Surrogate-model predictions

- monoclinic ZrO2, Re on the Zr sublattice paired with a single F interstitial at nearest-neighbour distance: surrogate HSE06 binding energy (positive if they attract) (between neutral defects) 2.71 eV
- wurtzite AlN, 1NN complex of interstitial O with the K_Al substitutional defect: ML-estimated HSE06 energy lowering upon pairing, K_Al(-2) + O_i(0) → K_Al–O_i(-2) 0.96 eV
- ZB GaAs, first-neighbour pair formed by an interstitial K atom and C at a site normally held by As: ML-HSE06 binding energy at E_F = the valence band's top 0.31 eV